ML-r²SCAN gives Mg3Pd3Ga2 [Pnma] a shear modulus of 31 GPa.
ML-DFT-LDA gives Zr₂Pt₉Sb [P4/mmm] a shear modulus of 76 GPa.
ML-r2SCAN+rVV10 gives Ca₂CuBi [Amm2] a shear modulus of 24 GPa.
ML-r²SCAN predicts that La₂Th₅S₈ [Immm] has a shear modulus of 39 GPa.
ML-r²SCAN predicts that tetragonal HgO has a shear modulus of 14 GPa.
ML-r²SCAN gives YMg2Si2Ag11Pt3 [Fmm2] a shear modulus of 34 GPa.
ML-r²SCAN predicts that Ga₆Co₉Sb₃As₂O₃₅ [P4̄3m] has a shear modulus of 111 GPa.
ML-r²SCAN predicts that AlNbVMoB6 [Pnma] has a shear modulus of 205 GPa.